AlGaN2(10-10) covered by LaPt2 by ML-r2SCAN → energy per unit interface area 1.1 J m-2
BaSr2ZnO4 (barium strontium zinc oxide) (No. 63) by ML-r2SCAN → predicted VBM–CBM gap 3.4 eV
rhombohedral LaAlO3(11-20) covered by hexagonal Hf5Si3(0001) by ML-r2SCAN+rVV10 with HSE06 band edges (remark: this method failed a lab check) → φ_Bn 0.9 eV
NiVO2 (Fd-3m) by ML-HSE06 → high-frequency dielectric constant 6.4
FeLaTeO6 (No. 163), neutral vacant O site, O-rich by ML-r2SCAN+U → E_f 3.3 eV
Pd3SiO4F2 (No. 62), Br dopant on a F site by an ML model of the study of a defect (r2SCAN, against HSE06's band edges, with one trapped carrier's self-interaction removed) (remark: further charges may be stable) → defect formation energy at mid-gap under the most favorable growth conditions 1.1 eV
IrB6SiP3 (P-6) by ML-PBEsol → electron-phonon resistivity at 300 K 26 micro-ohm cm
CoSn3 intermetallic (No. 62) by ML-r2SCAN (remark: without LO-TO splitting) → highest Γ-point phonon frequency 221 1/cm
Ba3RuP3 (barium ruthenium phosphide) (No. 62), (100) surface by ML-r2SCAN → surface energy per unit area 0.5 J m-2
interface of SrZrO3 with PbHf0.5Ge0.5O3, pseudomorphic on LaScO3(001) by an ML model of a dielectric-dependent hybrid+SOC (remark: this method failed a lab check) → valence band offset E_v(SrZrO3) − E_v(PbHf0.5Ge0.5O3) -1.2 eV
Fe6Zn7LaRb9K3F41 (No. 224) by ML-r2SCAN, quasi-harmonic to first order → r2SCAN-calculated average linear thermal expansivity at room temperature 21 ppm/°C
a-B0.55La0.41Si0.04O1.28N0.16 by ML-r2SCAN with HSE06's shift (remark: a learned potential made the glass; this method failed a lab check) → predicted Tauc gap 5.2 eV